Neural-network predictions for possibly hypothetical materials

When LaBi(PO4)2 (I-4m2) is calculated with ML-r2SCAN, the elastic anisotropy (universal index) is 4.1. We ran ML-r2SCAN on Be2ZnCu4 (Fd-3m) and found that its elastic anisotropy (universal index) is 1.58.